Properties predicted by machine learning for possibly hypothetical materials (not first-principles results)

compound, functional, remark, barrier height ΦBn [eV]
film of MoSi2 on N-terminated diamond(001), ML-r2SCAN with HSE06 band edges, this method failed a lab check, 3.20
film of V3Si on GaN(000-1), ML-r2SCAN with HSE06 band edges, this method failed a lab check, 0.78
film of ScNi2 on Si(110), ML-r2SCAN with HSE06 band edges, this method failed a lab check, 0.41
film of NbIr3 on SiGe(110), ML-r2SCAN with HSE06 band edges, this method failed a lab check, 0.72
Ag3In on 4H-SiC(000-1), ML-r2SCAN with HSE06 band edges, this method failed a lab check, 2.75
film of WSi2 on 4H-SiC(000-1), ML-r2SCAN with HSE06 band edges, this method failed a lab check, 1.54
film of PdH on Si(001), ML-r2SCAN with HSE06 band edges, this method failed a lab check, 0.58
Hf3Ge2 on GaSb(001), ML-r2SCAN with HSE06 band edges, this method failed a lab check, 0.46
film of Nb3Ga on diamond(001), ML-r2SCAN with HSE06 band edges, this method failed a lab check, 3.89
film of YC2 on BAs(001), ML-r2SCAN with HSE06 band edges, this method failed a lab check, 1.20
film of YRh2 on InGaP2(001), ML-r2SCAN with HSE06 band edges, this method failed a lab check, 0.57
TiIr3 on 6H-SiC(0001), ML-r2SCAN with HSE06 band edges, this method failed a lab check, 1.33
film of HfNi2Ga on AlP(001), ML-r2SCAN with HSE06 band edges, this method failed a lab check, 0.58
NbGa3 on GaN(000-1), ML-r2SCAN with HSE06 band edges, this method failed a lab check, 0.23
MgPd on ZnO(000-1), ML-r2SCAN with HSE06 band edges, this method failed a lab check, 0.12
film of ScAg on O-terminated diamond(001), ML-r2SCAN with HSE06 band edges, this method failed a lab check, 3.52
film of Pd2As on CdSe(10-10), ML-r2SCAN with HSE06 band edges, this method failed a lab check, 0.15
film of PdCu on InGaAs2(001), ML-r2SCAN with HSE06 band edges, this method failed a lab check, 0.01
MgRh on diamond(111), ML-r2SCAN with HSE06 band edges, this method failed a lab check, 4.26
film of RhTe2 on Si(111), ML-r2SCAN with HSE06 band edges, this method failed a lab check, 0.52
film of HfW2 on GaSb(110), ML-r2SCAN with HSE06 band edges, this method failed a lab check, 0.26
film of ReB2 on 6H-SiC(000-1), ML-r2SCAN with HSE06 band edges, this method failed a lab check, 0.87
film of Pd3Sn on F-terminated diamond(110), ML-r2SCAN with HSE06 band edges, this method failed a lab check, 0.84
Mg2Y on GaN(10-10), ML-r2SCAN with HSE06 band edges, this method failed a lab check, 0.83